Machine-learning estimates, not calculations

At the surrogate HSE06 level, the nearest-neighbour pair of La at a site normally held by Hf and a single Re atom replacing Hf in monoclinic HfO2 (remark: shallow levels aren't counted) shows a E(-1/-2) − E_VBM of 5 eV. According to estimated HSE06, the 1NN complex of one Ge atom in place of a host Ti atom with the Si_Ti substitutional defect in anatase TiO2 [I41/amd] (remark: shallow levels aren't counted) has a +1/0 charge-state transition energy above the VBM of 0.7 eV. According to surrogate HSE06, Nb on Ge's site next to P on O's site in rutile GeO2 (remark: shallow levels aren't counted) has a transition level above valence band (+1/0) of 1.69 eV. At the ML-HSE06 level, the Si_i defect paired with an extra Si atom between lattice sites at nearest-neighbour distance in silicon (remark: shallow levels aren't counted) shows a transition level above valence band (+1/0) of 0.37 eV. At the ML-predicted HSE06 level, the first-neighbour pair formed by the Mg-on-In substitution and Fe substituting for In in bixbyite In2O3 (remark: shallow levels aren't counted) shows a thermodynamic +1/0 level above the valence band of 0.5 eV. At the ML-predicted HSE06 level, I on N's site next to Nb on Si's site in β-Si3N4 (remark: shallow levels aren't counted) shows a ε(-2/-3) referenced to the valence band edge of 5.75 eV. At the surrogate HSE06 level, As on In's site next to interstitial Fe in zinc-blende InP (remark: shallow levels aren't counted) shows a location of ε(+1/0) above the valence band edge of 1.04 eV. At the ML-estimated HSE06 level, a complex of substitutional Na on the Zr site and one Be atom in place of a host Hf atom at nearest-neighbour separation in Hf0.5Zr0.5O2 in hafnia's polar orthorhombic form, with Hf and Zr in alternate (001) planes (remark: shallow levels aren't counted) shows a +1/0 ionization level above the VBM of 0.78 eV. According to ML-HSE06, O replacing an As atom beside N at an As site in zinc-blende AlAs (remark: shallow levels aren't counted) has a transition level above valence band (+1/0) of 1.22 eV. According to ML-estimated HSE06, the nearest-neighbour pair of one Sr atom in place of a host Al atom and Sn at a site normally held by Al in theta-Al2O3 (remark: shallow levels aren't counted) has a 0/-2 charge-state transition energy above the VBM of 5.49 eV. According to surrogate HSE06, a complex of interstitial Co and the C-on-O substitution at nearest-neighbour separation in A-La2O3 (remark: shallow levels aren't counted) has a position of the -1/-2 level above the VBM of 4.57 eV. According to estimated HSE06, the Cl-on-Si substitution next to substitutional In on the C site in 3C-SiC [F-43m] (remark: shallow levels aren't counted) has a position of the +1/0 level above the VBM of 1.69 eV. At the ML-HSE06 level, a nearest-neighbor pair of an extra, interstitial H atom and W substituting for Ga in wurtzite GaN (remark: shallow levels aren't counted) shows a ε(+1/0) referenced to the valence band edge of 2.65 eV. According to surrogate HSE06, a complex of iron in place of one copper atom and magnesium on the copper site in Cu2O [Pn-3m] (remark: shallow levels aren't counted) has a location of ε(+2/+1) above the valence band edge of 0.7 eV. According to ML-estimated HSE06, the Hf_Si-Si_O pair in α-quartz SiO2 [P3221] (remark: shallow levels aren't counted) has a transition level above valence band (+1/0) of 3.52 eV. According to ML-estimated HSE06, Sn substituting for Al beside B replacing an Al atom in wurtzite AlN (remark: shallow levels aren't counted) has a +2/+1 level, VBM-referenced of 0 eV. At the surrogate HSE06 level, Te at a site normally held by O immediately neighbouring Mo on the Zn sublattice in wurtzite ZnO [P63mc] (remark: shallow levels aren't counted) shows a (+3/+2) level measured from the valence band maximum of 0.9 eV. According to estimated HSE06, an extra C atom between lattice sites with one As atom in place of a host Y atom as its nearest neighbour in bixbyite Y2O3 (remark: shallow levels aren't counted) has a transition level above valence band (+2/0) of 2.88 eV. According to surrogate HSE06, Cl on O's site next to Hf on Zr's site in monoclinic ZrO2 (remark: shallow levels aren't counted) has a location of ε(0/-1) above the valence band edge of 5.03 eV. According to estimated HSE06, Fe substituting for Mg next to a Fe atom occupying a Mg site in MgO [Fm-3m] (remark: shallow levels aren't counted) has a location of ε(+1/0) above the valence band edge of 3.33 eV. According to ML-predicted HSE06, the 1NN complex of an extra H atom between lattice sites with the La_B substitutional defect in hexagonal BN (remark: shallow levels aren't counted) has a position of the +1/-1 level above the VBM of 3.56 eV. According to ML-HSE06, Pt at a Si site next to a K atom at an interstitial site in zinc-blende SiGe (an ordered alloy) (remark: shallow levels aren't counted) has a 0/-1 level relative to the VBM of 0.71 eV. According to ML-predicted HSE06, a nearest-neighbor pair of tellurium replacing a germanium atom and carbon substituting for germanium in diamond-cubic Ge [Fd-3m] (remark: shallow levels aren't counted) has a ε(+1/0) − E_V of 0.5 eV. At the ML-predicted HSE06 level, a complex of Ta in place of one Sn atom and a N_i interstitial in rutile SnO2 (remark: shallow levels aren't counted) shows a transition level above valence band (+1/0) of 1.75 eV.